According to ML-r2SCAN+rVV10 with HSE06 band edges, the hexagonal Cr₂AlC(0001)/cubic K₂Pt(111) interface (remark: this method failed a lab check) has an n-type Schottky barrier of 0.28 eV. At the ML-r2SCAN+rVV10 with HSE06 band edges level, Im-3m W(110) on F-43m InSb(110) (remark: this method failed a lab check) shows an n-type Schottky barrier of -0.41 eV. At the ML-r2SCAN+rVV10 with HSE06 band edges level, Fm-3m Pb(110) on R-3c LaAlO3(11-20) (remark: this method failed a lab check) shows an n-type Schottky barrier of 1.44 eV. At the ML-r2SCAN+rVV10 with HSE06 band edges level, the β-MoTe₂(001)/trigonal AgScSe₂(101̄4) interface (remark: this method failed a lab check) shows an n-type Schottky barrier of 1.02 eV. According to ML-r2SCAN+rVV10 with HSE06 band edges, the monoclinic Cu₆Sn₅(110)/cubic BaO(100) interface (remark: this method failed a lab check) has an n-type Schottky barrier of 0.83 eV. According to ML-r2SCAN+rVV10 with HSE06 band edges, the α-Co₂Si(100)/cubic Ca₃SnO(110) interface (remark: this method failed a lab check) has an n-type Schottky barrier of 0.63 eV. According to ML-r2SCAN+rVV10 with HSE06 band edges, the hexagonal WN(0001)/B1 NaI(100) interface (remark: this method failed a lab check) has an n-type Schottky barrier of 1.20 eV. According to ML-r2SCAN+rVV10 with HSE06 band edges, the cubic ZrB₁₂(100)/tetragonal Ba₂SnO₄(001) interface (remark: this method failed a lab check) has an n-type Schottky barrier of 0.35 eV.